Neural-network predictions for known or invented materials (not calculations)

Crystal  Theory  Remark  Vth shift [V]
amorphous SiO2/HfO2 gate stack with 75% Ta–25% La oxide dipole layer  ML-r²SCAN  a learned potential made the glass; this method failed a lab check; the HfO2 is largely crystalline  -0.26
amorphous SiO2/HfO2 gate stack with 50% Mg–50% Sc oxide dipole layer  ML-r²SCAN  a learned potential made the glass; this method failed a lab check; the HfO2 is largely crystalline  -0.26
amorphous SiO2/HfO2 gate stack with 75% Nb–25% Ac oxide dipole layer  ML-r²SCAN  a learned potential made the glass; this method failed a lab check; the HfO2 is largely crystalline  -0.29
amorphous SiO2/HfO2 gate stack with 50% B–50% Ho oxide dipole layer  ML-r²SCAN  a learned potential made the glass; this method failed a lab check; the HfO2 is largely crystalline  -0.24
amorphous SiO2/HfO2 with an oxide layer of 50% Al and 50% Yb, at 3.6×10¹⁴ cations/cm²  ML-r²SCAN  a learned potential made the glass; this method failed a lab check; the HfO2 is largely crystalline  -0.08
amorphous SiO2/HfO2 gate stack with 75% Y–25% Te oxide dipole layer  ML-r²SCAN  a learned potential made the glass; this method failed a lab check; the HfO2 is largely crystalline  -0.43
amorphous SiO2/HfO2 with an oxide layer of 50% Ba and 50% Eu  ML-r²SCAN  a learned potential made the glass; this method failed a lab check; the HfO2 is largely crystalline  -0.97
amorphous SiO2/HfO2 with an oxide layer of 75% Lu and 25% Y  ML-r²SCAN  a learned potential made the glass; this method failed a lab check; the HfO2 is largely crystalline  -0.27
amorphous SiO2/HfO2 gate stack with 50% B–50% Nb oxide dipole layer  ML-r²SCAN  a learned potential made the glass; this method failed a lab check; the HfO2 is largely crystalline  -0.19
stack with a mixed oxide of phosphorus (50%) and vanadium (50%) between amorphous SiO2 and amorphous HfO2 at a coverage of 10.9×10¹⁴ cations/cm²  ML-r²SCAN  a learned potential made the glass; this method failed a lab check; the HfO2 is largely crystalline  -0.39
amorphous SiO2/HfO2 with an oxide layer of 75% Ta and 25% W  ML-r²SCAN  a learned potential made the glass; this method failed a lab check; the HfO2 is largely crystalline  -0.23
amorphous SiO2/HfO2 with an oxide layer of 75% Zr and 25% P  ML-r²SCAN  a learned potential made the glass; this method failed a lab check; the HfO2 is largely crystalline  -0.18
amorphous SiO2/HfO2 gate stack with 75% Al–25% Rb oxide dipole layer  ML-r²SCAN  a learned potential made the glass; this method failed a lab check; the HfO2 is largely crystalline  -0.57
amorphous SiO2/HfO2 with an oxide layer of 75% V and 25% Ce  ML-r²SCAN  a learned potential made the glass; this method failed a lab check; the HfO2 is largely crystalline  -0.36
amorphous SiO2/HfO2 gate stack with 75% Ac–25% In oxide dipole layer  ML-r²SCAN  a learned potential made the glass; this method failed a lab check; the HfO2 is largely crystalline  -0.55
amorphous SiO2/HfO2 with an oxide layer of 75% Gd and 25% Na  ML-r²SCAN  a learned potential made the glass; this method failed a lab check; the HfO2 is largely crystalline  -0.85
stack with a mixed oxide of magnesium (50%) and lithium (50%) between amorphous SiO2 and amorphous HfO2 at a coverage of 10.9×10¹⁴ cations/cm²  ML-r²SCAN  a learned potential made the glass; this method failed a lab check; the HfO2 is largely crystalline  -0.65
amorphous SiO2/HfO2 gate stack with 50% Nb–50% Tb oxide dipole layer  ML-r²SCAN  a learned potential made the glass; this method failed a lab check; the HfO2 is largely crystalline  -0.19
amorphous SiO2/HfO2 with an oxide layer of 75% Yb and 25% Ga  ML-r²SCAN  a learned potential made the glass; this method failed a lab check; the HfO2 is largely crystalline  -0.18
amorphous SiO2/HfO2 with an oxide layer of 75% Ag and 25% Ba  ML-r²SCAN  a learned potential made the glass; this method failed a lab check; the HfO2 is largely crystalline  -1.10
amorphous SiO2/HfO2 with an oxide layer of 75% Cs and 25% Ca  ML-r²SCAN  a learned potential made the glass; this method failed a lab check; the HfO2 is largely crystalline  -1.98
stack with a mixed oxide of dysprosium (50%) and holmium (50%) between amorphous SiO2 and amorphous HfO2 at a coverage of 10.9×10¹⁴ cations/cm²  ML-r²SCAN  a learned potential made the glass; this method failed a lab check; the HfO2 is largely crystalline  -0.36
amorphous SiO2/HfO2 with an oxide layer of 50% Ac and 50% Li, at 3.6×10¹⁴ cations/cm²  ML-r²SCAN  a learned potential made the glass; this method failed a lab check; the HfO2 is largely crystalline  -0.76
amorphous SiO2/HfO2 gate stack with 75% W–25% Ag oxide dipole layer  ML-r²SCAN  a learned potential made the glass; this method failed a lab check; the HfO2 is largely crystalline  -0.52